Surrogate-model predictions

At the ML-estimated r2SCAN+rVV10 level, ZrTe$_{3}$ (001) [P2$_{1}$/m] on Ti (10$\bar{1}$1) [P6$_{3}$/mmc] shows an interface separation energy of 2.6 J/m².